Approximate values: calculated results with some random noise added.

Approximate r²SCAN | Na as an interstitial at the interface of GaAs on Ge(110) (1.46×10¹⁴ per cm²) | ΔE for impurity transfer (bulk Ge → bulk GaAs) | about 0.0 eV
System: the GaAs1−xSbx (x = 0.3125)/GaAs1−xSbx (x = 0.625) heterojunction, (110) orientation, at the in-plane lattice constant of InP; functional: approximate HSE06 + spin-orbit coupling; ΔEc (GaAs0.375Sb0.625 relative to GaAs0.6875Sb0.3125): 0.34 eV.
Question: For a germanium–nitrogen defect pair (Ge_Al–N_i) in wurtzite aluminium nitride (remark: the host may rearrange around Ge_Al–N_i(-4); Ge_Al–N_i(-4) may not be converged), what is the metastable ε(3-/4-) − Ev in approximate HSE06? Answer: 4.69 eV.
Turning to migration of the beryllium interstitial in bixbyite yttrium(III) oxide (q = +2), the approximate r²SCAN barrier to long-range migration in three dimensions amounts to 1.79 eV.
At the approximate r²SCAN level, the binding energy of the complex (energy cost of separating the pair) for (V_Si–H_i)^{-} from V_Si^{2-} + H_i^{+} for a vacancy–hydrogen defect pair (V_Si–H_i) in quartz (silicon dioxide) (P3221) (remark: v_Si–H_i(-1) may not be converged; the host may rearrange around v_Si(-2)) is 4.94 eV.
Entry for a boron–gallium defect pair (BGe–GaGe) in alpha-germanium: approximate HSE06 binding energy of the complex (energy cost of separating the pair) for neutral pair from neutral constituents = 0.4 eV.
Going by approximate r2SCAN (VASP, relaxed), the electron barrier height shift for a-Co0.50Si0.50/Si interface model 2 with As_Si in plane 2 (site 1, 4 Si in the first shell) should be about -0.40 eV.
Here the ΔEv (In0.5625Al0.4375P relative to AlAs) for the InxAl1−xP (x = 0.5625)/AlAs heterojunction, (001) orientation, at the in-plane lattice constant of GaAs is given by approximate HSE06 + spin-orbit coupling as about -0.22 eV.
The short answer is that the approximate r2SCAN+rVV10 with HSE06 band edges Schottky barrier height for electrons for the 1L GeSe/In (101) interface (remark: this method failed a lab check: a barrier's change between two contacts, against spectra) is 0.65 eV.
Property: Schottky barrier height for holes; system: cubic CuAu3 (110) on a cubic La2Zr2O7 (110) substrate (remark: this method failed a lab check: a barrier's change between two metals on one substrate); approximate r2SCAN+rVV10 with HSE06 band edges value: 2.6 eV.
